Machine-learning estimates, not calculations

| Crystal | Method | Remark | Work of separation W_sep [J m-2] |
|---|---|---|---|
| Sr2TiO4(001)/FeS2(100) stack | ML-estimated r²SCAN+rVV10 | - | 0.73 |
| I4/mmm In(110) on P-4m2 Si3Ge(110) [diamond structure (100)] | ML-estimated r²SCAN+rVV10 | this method failed a lab check: work of separation | 1.84 |
| CoSi(100)/ZrNi3(10-10) stack | ML-estimated r²SCAN+rVV10 | - | 4.08 |
| LaSb(100)/VB(010) stack | ML-estimated r²SCAN+rVV10 | - | 2.21 |
| RhSi(110)/Co2AlSi2(11-20) stack | ML-estimated r²SCAN+rVV10 | - | 3.34 |
| IrSi(011)/RbHoS2(0001) stack | ML-estimated r²SCAN+rVV10 | this method failed a lab check: work of separation | 0.32 |
| WB2(10-12)/PbF4(001) stack | ML-estimated r²SCAN+rVV10 | this method failed a lab check: work of separation | 3.52 |
| Nb3Sn(111)/Sr3GaN3(0001) stack | ML-estimated r²SCAN+rVV10 | this method failed a lab check: work of separation | 3.43 |
| BaSb2O6(10-12)/ZnGeP2(100) stack | ML-estimated r²SCAN+rVV10 | - | 1.87 |
| Fd-3m PrMg2(111) on Fm-3m Cu(100) | ML-estimated r²SCAN+rVV10 | - | 2.4 |
| ZrGe(110)/AlInP2(001) [zincblende (100)] stack | ML-estimated r²SCAN+rVV10 | this method failed a lab check: work of separation | 1.52 |
| Pm-3m TbZn(110) on Fm-3m LaSb(100) | ML-estimated r²SCAN+rVV10 | - | 1.48 |
| InGaSb2(001) [zincblende (100)]/GaSb(110) stack | ML-estimated r²SCAN+rVV10 | - | 0.71 |
| hexagonal La(0001)/Fe3Al2Si4(010) stack | ML-estimated r²SCAN+rVV10 | - | 2.94 |
| V3B4(001)/LiNbO2(0001) stack | ML-estimated r²SCAN+rVV10 | this method failed a lab check: work of separation | 0.76 |
| R3m GeTe(11-20) on R-3m NaInS2(10-11) | ML-estimated r²SCAN+rVV10 | - | 0.41 |
| Ru(0001)/hexagonal CdSe(10-10) stack | ML-estimated r²SCAN+rVV10 | this method failed a lab check: work of separation | 1.81 |
| Na(110)/fluorite-structured PbF2(111) interface | ML-estimated r²SCAN+rVV10 | this method failed a lab check: a work of adhesion's change between two substrates | 0.92 |
| Sb(0001)/scheelite-structured SrMoO4(001) interface | ML-estimated r²SCAN+rVV10 | this method failed a lab check: a work of adhesion's change between two substrates | 0.27 |
| P63/mmc Ti3SiC2(0001) on Pnma NaMgF3(010) | ML-estimated r²SCAN+rVV10 | this method failed a lab check: work of separation | 1.17 |
| P6222 TaGe2(10-10) on R-3c Ni3C(01-12) | ML-estimated r²SCAN+rVV10 | - | 4.03 |
| YGe(001)/P(010) stack | ML-estimated r²SCAN+rVV10 | this method failed a lab check: work of separation | 1 |
| Zr5Al3C(0001)/rhombohedral Al2O3(0001) stack | ML-estimated r²SCAN+rVV10 | this method failed a lab check: work of separation | 2.6 |
| Pm-3m FeCo(110) on Cmcm YGe(111) | ML-estimated r²SCAN+rVV10 | - | 2.72 |